Calculated results with some random noise added

{"formula": "monoclinic hafnium oxide", "case": "H-Y pair (H(i)–Y(Hf))", "xc": "approximate HSE06 hybrid DFT", "trap level Et − Ev (+1/0) [eV]": 0.91}
{"formula": "monoclinic zirconia", "sg": "P21/c, #14", "case": "Sr-Si pair (Sr(Zr)–Si(Zr))", "xc": "approximate HSE06 hybrid DFT", "binding energy of the complex for Si(Zr) (q = 0) + Sr(Zr) (q = -2) -> (Si(Zr)–Sr(Zr)) (q = -2) (> 0 is attractive) [eV]": 1.11}
{"formula": "α-alumina", "case": "vacancy-C pair (v(O)–C(Al))", "xc": "approximate HSE06 hybrid DFT", "remark": "C_Al–v_O(-1) can rearrange into a lower defect; C_Al–v_O can rearrange into a lower defect", "binding energy of the complex for C(Al) (q = -1) + v(O) (q = 0) -> (C(Al)–v(O)) (q = -1) (> 0 is attractive) [eV]": 2.11}
{"formula": "4H-SiC", "sg": "P63mc", "case": "Cl on C's site next to vanadium (V, which isn't a vacancy) on Si's site", "xc": "approximate HSE06 hybrid DFT", "binding energy of the complex for neutral defects (> 0 is attractive) [eV]": 2.18}
{"formula": "monoclinic HZO", "sg": "Pc, #7", "case": "Ti-N pair (Ti(Hf)–N(O)), long-range-ordered alloy", "xc": "approximate HSE06 hybrid DFT", "binding energy of the complex for N(O) (q = +1) + Ti(Hf) (q = 0) -> (N(O)–Ti(Hf)) (q = +1) (> 0 is attractive) [eV]": 0.66}
{"formula": "beta-gallium oxide", "case": "vacancy-In pair (v(Ga)–In(Ga))", "xc": "approximate HSE06 hybrid DFT", "remark": "In_Ga–v_Ga can rearrange into a lower defect", "trap level Et − Ev (0/−1) [eV]": 1.13}